Calculated results with some random noise added

Compound	Space group	Case	Method	Remark	Result
cubic GaAs	-	substitutional copper impurity at the gallium site complexed with a substitutional indium impurity at the gallium site (CuGa–InGa)	approximate HSE06	-	transition level above valence band (-1/-2) 0.81 eV
sapphire (Al2O3)	-	substitutional lanthanum impurity at the aluminum site complexed with a substitutional magnesium impurity at the aluminum site (LaAl–MgAl)	approximate HSE06	the host may rearrange around La_Al–Mg_Al(+1)	transition level above valence band (+1/0) 0.82 eV
HfZrO4	Pc	substitutional tantalum impurity at the hafnium site complexed with a substitutional yttrium impurity at the zirconium site (TaHf–YZr), long-range-ordered alloy	approximate HSE06	some electrons of Ta_Hf–Y_Zr(-3) may be the host's own	transition level above valence band (-1/-3) 5.47 eV
hexagonal La2O3	P-3m1	N on O's site	approximate HSE06	the host may rearrange around N_O(+7); N_O(+7) may not be converged; the host may rearrange around N_O(+5); N_O(+5) may not be converged	transition level above valence band (+7/+5) 0.85 eV
alpha-quartz GeO2	-	substitutional sulfur impurity at the oxygen site (SO)	approximate HSE06	the host may rearrange around S_O(+2)	transition level above valence band (+2/+1) 1.26 eV
monoclinic Ga2O3	-	substitutional lithium impurity at the gallium site complexed with a substitutional lithium impurity at the gallium site (LiGa–LiGa)	approximate HSE06	-	transition level above valence band (-1/-3) 2.21 eV
fluorite CaF2	-	calcium divacancy (VCa–VCa)	approximate HSE06	the host may rearrange around v_Ca–v_Ca(-2); v_Ca–v_Ca(-3) may not be converged	transition level above valence band (-2/-3) 3.35 eV
wurtzite GaN	P63mc	As on N's site next to C on N's site	approximate HSE06	-	transition level above valence band (+1/0) 0.79 eV
zinc blende BAs	-	boron vacancy complexed with the hydrogen interstitial (V_B–H_i)	approximate HSE06	-	transition level above valence band (0/-1) 0.88 eV
2H-WSe2	P63/mmc	substitutional oxygen impurity at the selenium site complexed with a substitutional rhenium impurity at the tungsten site (OSe–ReW)	approximate HSE06	-	transition level above valence band (0/-1) 1.25 eV
InGaZnO4	P2/m	Sn on In's site next to interstitial O, an ordered alloy	approximate HSE06	Sn_In–O_i(-1) is lower with its parts further apart	transition level above valence band (+1/-1) 2.4 eV
diamond-cubic Ge	-	substitutional antimony dopant complexed with a substitutional antimony dopant (SbGe–SbGe)	approximate HSE06	-	transition level above valence band (+2/0) -0.43 eV